Task: estimate the ML-DFT-r2SCAN result for GaZnCu₂ in Pmmn.
Answer: imaginary part of the interband dielectric function at 1.25 eV 4.56

Q: What does ML-DFT-r2SCAN give for RhY₂B₁₀ in Pbam?
A: The imaginary part of the interband dielectric function at 1.25 eV is 10.5.

Task: estimate the ML-DFT-r2SCAN result for Co₅Mo in I4/mmm.
Answer: imaginary part of the interband dielectric function at 1.25 eV 45.0

Task: estimate the ML-DFT-r2SCAN result for PdSc₂Si₃ in Pmmn.
Answer: imaginary part of the interband dielectric function at 1.25 eV 23.6

Task: estimate the ML-DFT-r2SCAN result for ZrMgN in P3m1.
Answer: imaginary part of the interband dielectric function at 1.25 eV 19.3

Task: estimate the ML-DFT-r2SCAN result for RhVAl₂ in P4/mmm.
Answer: imaginary part of the interband dielectric function at 1.25 eV 29.4

Q: What does ML-DFT-r2SCAN give for Ru2CuSn in Fm-3m?
A: The imaginary part of the interband dielectric function at 1.25 eV is 12.9.

Task: estimate the ML-DFT-r2SCAN result for Zr4InC2 in Cmcm.
Answer: imaginary part of the interband dielectric function at 1.25 eV 17.4

Q: What does ML-DFT-r2SCAN give for NbZrLa₂N₄ in P2/m?
A: The imaginary part of the interband dielectric function at 1.25 eV is 10.9.

Q: What does ML-DFT-r2SCAN give for Pt8P2Te in C2/m?
A: The imaginary part of the interband dielectric function at 1.25 eV is 36.2.

Q: What does ML-DFT-r2SCAN give for Hg₂CuTi₄S₇ in P4/mmm?
A: The imaginary part of the interband dielectric function at 1.25 eV is 13.3.

Q: What does ML-DFT-r2SCAN give for CaY6Mo9S11 in P-31c?
A: The imaginary part of the interband dielectric function at 1.25 eV is 8.8.